the lanthanum scandate (100) (orthorhombic perovskite type)/Pt3Sn(111) interface was studied in ML-r²SCAN+rVV10 (remark: this method failed a lab check), where its work of separation equals 1.3 J/m².
The gold–copper anti-site defect pair in monoclinic Y3Cu2Au4 [C2/m, no. 12] (charge: 0) was studied in ML-r2SCAN, where its energy to exchange two nearby atoms equals 0.2 eV.
Within ML-r2SCAN, monoclinic YAgMgAs2 [P2/m, no. 10] is found to have an energy of formation of -0.9 eV per atom.
Within ML-r²SCAN+rVV10 with HSE06 band edges, orthorhombic silver metagermanate (010) deposited on tetragonal tin dioxide (100) is found to have a valence offset (film less substrate) of 1.8 eV.